Calculated results with some random noise added

Q: What does approximate HSE06 give for the H interstitial in the first coordination shell of N at a site normally held by O in monoclinic HfO2 (remark: the host may rearrange around N_O–H_i(+6); N_O–H_i(+6) may not be converged; the host may rearrange around N_O–H_i(+5); N_O–H_i(+5) may not be converged)?
A: The E_C − ε(+6/+5) is 5.16 eV.